Estimates for ideal, clean interfaces

{"formula": "film of BeO(11-20) [P63mc] on CoF2(110) [P42/mnm]", "xc": "surrogate r2SCAN+rVV10", "ideal work of separation [J/m2]": 0.87}
{"formula": "P63/mmc MnSb(10-11) on P-3m1 La2O3(0001)", "xc": "surrogate r2SCAN+rVV10", "remark": "this method failed a lab check: work of separation", "ideal work of separation [J/m2]": 1.18}
{"formula": "film of La2O2S(0001) [P-3m1] on Rb2PtS2(013) [Immm]", "xc": "surrogate r2SCAN+rVV10", "ideal work of separation [J/m2]": 0.7}
{"formula": "film of Mo(110) [Im-3m] on As2S3(010) [P21/c]", "xc": "surrogate r2SCAN+rVV10", "remark": "this method failed a lab check: work of separation", "ideal work of separation [J/m2]": 2.92}
{"formula": "film of Ni3C(11-23) [R-3c] on ZrO2(001) [P42/nmc]", "xc": "surrogate r2SCAN+rVV10", "remark": "this method failed a lab check: work of separation", "ideal work of separation [J/m2]": 1.61}
{"formula": "film of Hf2Te(001) [C2/m] on BaPd(010) [Cmcm]", "xc": "surrogate r2SCAN+rVV10", "ideal work of separation [J/m2]": 0.88}
{"formula": "Pnnm FeP2(101) on Pm-3m SrMnO3(100)", "xc": "surrogate r2SCAN+rVV10", "ideal work of separation [J/m2]": 2.89}
{"formula": "Cu(001)/Ni2B(101) interface", "xc": "surrogate r2SCAN+rVV10", "remark": "this method has passed no lab check, and failed one on pairs that react", "ideal work of separation [J/m2]": 3.87}
{"formula": "film of WN(10-10) [P-6m2] on InGaO3(0001) [P63/mmc]", "xc": "surrogate r2SCAN+rVV10", "remark": "this method failed a lab check: work of separation", "ideal work of separation [J/m2]": 1.01}
{"formula": "I4/mmm TaNi2(001) on R-3m PdCoO2(01-12)", "xc": "surrogate r2SCAN+rVV10", "ideal work of separation [J/m2]": 2.83}
{"formula": "film of As2S3(010) [P21/c] on AlInAs2(112) [P-4m2] [zincblende (110)]", "xc": "surrogate r2SCAN+rVV10", "ideal work of separation [J/m2]": 0.39}
{"formula": "film of InSb(110) [F-43m] on HfGeO4(112) [I41/a]", "xc": "surrogate r2SCAN+rVV10", "ideal work of separation [J/m2]": 0.73}
{"formula": "Cu(001)/NbSi2(0001) interface", "xc": "surrogate r2SCAN+rVV10", "remark": "this method has passed no lab check, and failed one on pairs that react", "ideal work of separation [J/m2]": 3.57}
{"formula": "Cu(001)/TaN-ended ε-TaN-type TaN(11−21) interface", "xc": "surrogate r2SCAN+rVV10", "remark": "this method has passed no lab check, and failed one on pairs that react", "ideal work of separation [J/m2]": 2.65}
{"formula": "film of YPt2(110) [Fd-3m] on FeSi(110) [P213]", "xc": "surrogate r2SCAN+rVV10", "remark": "this method failed a lab check: work of separation", "ideal work of separation [J/m2]": 3.16}
{"formula": "film of Bi(0001) [R-3m] on As2Te3(001) [C2/m]", "xc": "surrogate r2SCAN+rVV10", "remark": "this method failed a lab check: work of separation", "ideal work of separation [J/m2]": 0.36}